Task: estimate the ML-DFT (r2SCAN) result for a neutral nitrogen vacancy in MoTi₇N₈ [No. 123] (N-rich).
Answer: E_form 0.8 eV

Q: What does ML-r2SCAN+rVV10 give for Sr(001) on IrO2(110) (rutile structure) (remark: this method failed a lab check)?
A: The work of separation is 3.5 J/m^2.

Task: estimate the ML-DFT-PBEsol result for V8Pd [R-3].
Answer: intrinsic resistivity at 300 K 35 micro-ohm cm

Q: What does ML-DFT (r2SCAN) give for ordered Al₀.₆₂₅Ga₀.₃₇₅ [No. 193]?
A: The estimated bandgap is 0.0 eV.

Q: What does ML-r2SCAN+rVV10 give for a-Sb₀.₄₇S₀.₄₆Ge₀.₀₇ (remark: a learned potential made the glass)?
A: The Young modulus is 23 GPa.

Q: What does ML-hybrid DFT (HSE06) give for Te vacancy in Hf3TeSe5 [P31m] (remark: further charges may be stable)?
A: The E(1+/0) - E_VBM is 0.9 eV.

Q: What does ML-DFT (r2SCAN) give for YScTi2B6 [P-62m]?
A: The estimated bandgap is 0.0 eV.

Q: What does ML-DFT (r2SCAN) give for Ga₃Pd₄Sr₂As [No. 74]?
A: The estimated bandgap is 0.0 eV.